Estimated by a model fitted to DFT

Calculations on Pnma NiGe(011) on P42/mnm MoO2(100) with estimated r2SCAN+rVV10 yield an ideal work of separation of 1.01 J m-2.
With estimated r2SCAN+rVV10, we obtain for the Pd7Se4(010) [P21212]/RuAl(110) [Pm-3m] interface an ideal work of separation of 3 J m-2.
Calculations on the Mo5Si3(110) [I4/mcm]/LaRh2(111) [Fd-3m] interface with estimated r2SCAN+rVV10 yield an ideal work of separation of 3.4 J m-2.
With estimated r2SCAN+rVV10, we obtain for R-3m KNdS2(0001) on F-43m BeTe(111)B an ideal work of separation of 0.54 J m-2.
Calculations on the GaSb(110) [F-43m]/BaSnF6(11-20) [R-3] interface with estimated r2SCAN+rVV10 yield an ideal work of separation of 0.22 J m-2.
Calculations on the ScS(100) [Fm-3m]/Mo3Ge(100) [Pm-3n] interface with estimated r2SCAN+rVV10 yield an ideal work of separation of 2 J m-2.
With estimated r2SCAN+rVV10, we obtain for Pm-3m TbMg(100) on C2/m NbAs2(001) an ideal work of separation of 3.6 J m-2.
Calculations on the Pt(110) [Fm-3m]/ScSe(100) [Fm-3m] interface with estimated r2SCAN+rVV10 yield an ideal work of separation of 3.25 J m-2.
With estimated r2SCAN+rVV10, we obtain for the Zr5Te4(110) [I4/m]/ZrC(100) [Fm-3m] interface an ideal work of separation of 1.21 J m-2.
Calculations on I41md NbAs(001) on Fm-3m YB12(110) with estimated r2SCAN+rVV10 yield an ideal work of separation of 4.45 J m-2.
With estimated r2SCAN+rVV10, we obtain for R-3c GaF3(01-12) on Pna21 BeSiN2(010) an ideal work of separation of 1.58 J m-2.
With estimated r2SCAN+rVV10, we obtain for the ZnSe2(100) [Pa-3]/FeGa3(001) [P42/mnm] interface an ideal work of separation of 2.35 J m-2.
Calculations on the ScB12(110) [Fm-3m]/Sr2GeSe4(100) [Ama2] interface with estimated r2SCAN+rVV10 (remark: this method failed a lab check: work of separation) yield an ideal work of separation of 1.27 J m-2.
With estimated r2SCAN+rVV10, we obtain for the NbTe4(111) [P4/mcc]/BeO2H2(011) [P212121] interface (remark: this method failed a lab check: work of separation) an ideal work of separation of 0.44 J m-2.
Calculations on the ZrB2(10-11) [P6/mmm]/Mo2N(001) [I41/amd] interface with estimated r2SCAN+rVV10 yield an ideal work of separation of 3.66 J m-2.
With estimated r2SCAN+rVV10, we obtain for the SrHg(100) [Pm-3m]/MgSc2S4(100) [Fd-3m] interface (remark: this method failed a lab check: work of separation) an ideal work of separation of 1.44 J m-2.